Machine-learning estimates, not calculations

[estimated r2SCAN+rVV10] I4/mcm Cr5B3(112) on P-3m1 PtSe2(0001): work of separation = 2.4 J m-2
[estimated r2SCAN+rVV10] Im-3m Ta(111) on P-3m1 CaMg2N2(0001) (remark: this method failed a lab check: work of separation): work of separation = 2.2 J m-2
[estimated r2SCAN+rVV10] Ga(010)/InTaO4(010) (remark: this method failed a lab check: a work of adhesion's change between two substrates): work of separation = 1.3 J m-2
[estimated r2SCAN+rVV10] TiC(100) (Fm-3m)/MoSi2(110) (I4/mmm) interface: work of separation = 2.8 J m-2
[estimated r2SCAN+rVV10] BiAlO3(11-20) (R3c)/K2Se(110) (Fm-3m) interface: work of separation = 1 J m-2
[estimated r2SCAN+rVV10] F-43m AlSb(100) on Fm-3m CaSe(100): work of separation = 0.7 J m-2
[estimated r2SCAN+rVV10] ZrSe2(0001) (P-3m1)/Cs2PbCl6(111) (Fm-3m) interface: work of separation = 0.2 J m-2
[estimated r2SCAN+rVV10] Pd(001) on Na2O(110) (antifluorite structure) (remark: this method failed a lab check: a work of adhesion's change between two substrates): work of separation = 1.5 J m-2
[estimated r2SCAN+rVV10] TiAl3(001) (I4/mmm)/K(111) (Im-3m) interface: work of separation = 1 J m-2
[estimated r2SCAN+rVV10] MnPd(110) (P4/mmm)/SrP(10-10) (P-62m) interface (remark: this method failed a lab check: work of separation): work of separation = 1.9 J m-2
[estimated r2SCAN+rVV10] ZrC(100) (Fm-3m)/NbGe2(10-10) (P6222) interface: work of separation = 2.4 J m-2
[estimated r2SCAN+rVV10] La(111) on MgSiN2(100) (β-NaFeO2 structure) (remark: this method failed its lab check): work of separation = 2.3 J m-2
[estimated r2SCAN+rVV10] Mo2C(101) (Pbcn)/VN(100) (Fm-3m) interface: work of separation = 3.3 J m-2
[estimated r2SCAN+rVV10] TaSe3(10-2) (P21/m)/Nb3Ge(110) (Pm-3n) interface: work of separation = 2.4 J m-2
[estimated r2SCAN+rVV10] Cu(100) (Fm-3m)/BaAg2(112) (Imma) interface: work of separation = 2.1 J m-2
[estimated r2SCAN+rVV10] Pmmn Cu3Al(021) on Pm-3m CoGa(111): work of separation = 3.5 J m-2
[estimated r2SCAN+rVV10] Fm-3m ThO2(111) on F-43m GaAs(111)B: work of separation = 1 J m-2
[estimated r2SCAN+rVV10] Fm-3m Li2S(111) on Fm-3m K2S(110): work of separation = 0.4 J m-2
[estimated r2SCAN+rVV10] Sb2TeSe2(0001) (R3m)/NiBr2(0001) (R-3m) interface: work of separation = 0.2 J m-2
[estimated r2SCAN+rVV10] WB(112) (I41/amd)/V3B4(001) (Immm) interface: work of separation = 5.5 J m-2
[estimated r2SCAN+rVV10] ZnTiO3(0001) (R-3)/SmSI(0001) (R-3m) interface: work of separation = 0.3 J m-2
[estimated r2SCAN+rVV10] MoP(0001) (P-6m2)/KAgO(110) (I4/mmm) interface (remark: this method failed a lab check: work of separation): work of separation = 1.8 J m-2
[estimated r2SCAN+rVV10] Co(10-10) (P63/mmc)/Ta6S(001) (C2/c) interface: work of separation = 4.5 J m-2
[estimated r2SCAN+rVV10] YB6(111) (Pm-3m)/MoC(11-20) (P-6m2) interface: work of separation = 3.4 J m-2
[estimated r2SCAN+rVV10] Cmcm CrB(021) on P3121 BeF2(10-10) (remark: this method failed a lab check: work of separation): work of separation = 0.8 J m-2
[estimated r2SCAN+rVV10] I4/mmm Sm2O2Te(103) on F-43m LiAlSi(110): work of separation = 1.1 J m-2
[estimated r2SCAN+rVV10] AlTi4N3(0001) (P63/mmc)/YAlO3(001) (Pnma) interface (remark: this method failed a lab check: work of separation): work of separation = 2.4 J m-2
[estimated r2SCAN+rVV10] Pm-3m VTc(110) on Pm-3m TiRu(111): work of separation = 4.7 J m-2
[estimated r2SCAN+rVV10] WSe2(0001) (P63/mmc)/AgYTe2(100) (P-421m) interface: work of separation = 0.2 J m-2
[estimated r2SCAN+rVV10] Nb3B2(100) (P4/mbm)/ScVO4(100) (I41/amd) interface (remark: this method failed a lab check: work of separation): work of separation = 2.5 J m-2
[estimated r2SCAN+rVV10] LaRh(010) (Cmcm)/TiSi2(001) (Cmcm) interface: work of separation = 2.1 J m-2
[estimated r2SCAN+rVV10] HoHg(111) (Pm-3m)/KNdTe2(0001) (R-3m) interface (remark: this method failed a lab check: work of separation): work of separation = 0.7 J m-2